Machine-learning estimates for known or invented materials (not calculations):

Na2SbOCl5 [Pnma, no. 62] by ML-r²SCAN+U+rVV10 -> bulk modulus of elasticity 19 GPa
Sc3SnO6 [P21/m] by ML-r2SCAN -> bulk modulus of elasticity 153 GPa
Zn8Ni6P3 [R-3, no. 148] by ML-r2SCAN -> bulk modulus of elasticity 137 GPa
Mg3Si5 [I4/mmm] by ML-r2SCAN -> bulk modulus of elasticity 71 GPa